ML estimates

Crystal	Symmetry	System	Functional	Remark	Result
TiBa2S4	No. 62	Co-on-Ti substitution, in the growth that favours it most	ML-r²SCAN+rVV10 with HSE06 band edges	further charges may be stable	formation energy with Fermi level in mid gap 0.68 eV
Ca2Si(001) on BeTe(110)	-	-	ML-r²SCAN+rVV10	this method failed a lab check	work of separation 1.01 J/m²
H16C21N4Cl4O7	No. 14	-	ML-r²SCAN+rVV10	-	formation energy -0.21 eV/atom
Fe3Si	Pm-3n	(211) surface	an ML model of the study of adsorption in HSE06 (starting from r²SCAN's structures)	-	adsorption energy of O by HSE06 -0.72 eV
a-P-Sb-Te-Ge (26 at.% Sb, 25 at.% Te and 8 at.% Ge, balance P)	-	-	ML-r²SCAN with HSE06's shift	a learned potential made the glass; this method failed a lab check	predicted Tauc gap 0.42 eV
bilayer AlSe	-	-	ML-r²SCAN+rVV10	this method failed a lab check	work of separation 0.224 J/m²
Hf	P63/mmc	dilute Pd solute	ML-r²SCAN	-	heat of solution from its element -0.31 eV
Imma MgB7(001) on P43212 ZnP2(001)	-	-	ML-r²SCAN+rVV10	this method failed a lab check	work of separation 1.62 J/m²